Estimates from a network trained on simulations for known or invented materials (not calculations):

1. orthorhombic Ca2SiO4(110)/orthorhombic MgSiN2(100): ML-r²SCAN+rVV10 (remark: this method failed a lab check) work of separation 1.7 J/m2
2. PtTeSe4 [C2/m]: ML-HSE06 predicted band gap E_g 0.2 eV
3. LiPTeO6 [P42nm], (1 0 0) surface: ML-r2SCAN ionisation energy 8.6 eV
4. C12H13N3O3 [P-1], (0 1 0) surface, from the bulk band edges: ML-r²SCAN+rVV10 ionisation energy 5.3 eV
5. MoO2(FPO4)·F2O [P21/m]: ML-HSE06 ε_inf 2.6
6. Cu3Au(111) deposited on LiAlO2(100) (γ-LiAlO2 structure): ML-r²SCAN+rVV10 with HSE06 band edges electron injection barrier 2.7 eV
7. crystalline Ti3MoN4/a-HfSiO4 gate stack, interfacial oxygen 2 nm⁻²: ML-r2SCAN (remark: a learned potential made the glass) unrelaxed W_ad 2.1 J/m2
8. La3InZr5Se3S10 [P4/mmm]: ML-r2SCAN predicted band gap E_g 0.0 eV
9. Sc7B8S3 [P-6m2], (0001) surface: ML-r2SCAN γ_surf 1.6 J/m2
10. Ba6SrMgCl16 (barium strontium magnesium chloride) [Cm]: ML-r²SCAN+rVV10 effective mass of electrons 0.8 m0
11. cubic Cu3NbSe4(100)/monoclinic Ga2O3(100) interface: ML-r²SCAN+rVV10 with HSE06 band edges VBM of Cu3NbSe4 relative to Ga2O3 2.7 eV
12. ZnB6N6 [Cm], (3 1 0) surface: ML-r2SCAN ionisation energy 4.6 eV
13. Ba3LiTlCdAs4S8 [Aem2]: ML-r2SCAN isotopically pure average lattice thermal conductivity at 300 K (r2SCAN, BTE) 0.5 W/mK
14. Al(111) deposited on Al-terminated Ti3AlC2(0001) (312 MAX structure): ML-r²SCAN+rVV10 (remark: this method failed a lab check) work of separation 2.2 J/m2
15. orthorhombic Ag3Sn(100)/trigonal NiTe2(0001): ML-r²SCAN+rVV10 (remark: this method failed a lab check) work of separation 0.9 J/m2
16. YInCoP9 (yttrium indium cobalt phosphide) [C2/m], phosphorus vacancy (VP): ML-HSE06 (remark: further charges may be stable) trap level E_t − E_v (0/-1) 0.5 eV
17. Cd0.4375Hg0.5625Te/Zn0.3125Cd0.1875Mg0.5Te heterostructure (substrate: CdTe(001)): ML-HSE06+SOC (remark: this method failed a lab check) VBM of Hg0.5625Cd0.4375Te relative to Zn0.3125Cd0.1875Mg0.5Te 0.5 eV
18. bilayer AgAlH2Se6: ML-r²SCAN+rVV10 (remark: this method failed a lab check) work of separation 0.28 J/m2
19. Bi4SeTe5 [I-4]: ML-r²SCAN+rVV10 effective mass of electrons 0.19 m0
20. amorphous Nb46Si40Zr14 oxide: ML-r2SCAN (remark: a learned potential made the glass) static relative permittivity ε_r 11
21. V-Ti-Mn compound V2Ti3Mn [Pmmm]: ML-r2SCAN G 56 GPa
22. AuSi (gold silicide) [Pnma], (1 1 2) surface: ML-PBEsol γ_surf 0.8 J/m2
23. SrSb2O4 [C2/m]: ML-r²SCAN and r²SCAN+rVV10 static dielectric constant ε_0 13
24. In0.625Ga0.375As0.5P0.5/InP0.625As0.375 heterostructure (substrate: GaAs(001)): ML-HSE06+SOC (remark: this method failed a lab check) CBM of InAs0.375P0.625 relative to In0.625Ga0.375As0.5P0.5 -0.1 eV
25. Ba2MgWO6 (barium magnesium tungsten oxide) [Fm-3m], aluminum atom occupying a magnesium lattice site (AlMg): ML-r²SCAN with HSE06 band edges (remark: further charges may be stable) trap level E_t − E_v (+1/0) 3.8 eV
26. single-layer α-In2Se3 (octahedral In down) contacted by TiC(100): ML-r²SCAN+rVV10 work per unit area to rigidly separate the interface 0.6 J/m2
27. Fe69Ca31 glass (2.301 g/cm3): ML-r²SCAN+rVV10 (remark: a learned potential made the glass) elastic modulus 62 GPa
28. Cs9Hf5Ag6Sb6 (cesium hafnium silver antimonide) [Fmmm]: ML-r2SCAN bare plasma frequency ω_pl 1.3 eV
29. Zr2Ag/4H-SiC(0001) interface: ML-r2SCAN interface energy 1.0 J/m2
30. amorphous Ge13Sb11Se76: an ML model of a learned potential mass density 4.4 g/cc
31. Mn-Pt-Zn compound Mn2Pt3Zn [Cmmm]: ML-r2SCAN G 85 GPa
32. monolayer SnO on Cu(110): ML-r²SCAN+rVV10 with HSE06 band edges (remark: this method failed a lab check) electron injection barrier 1.6 eV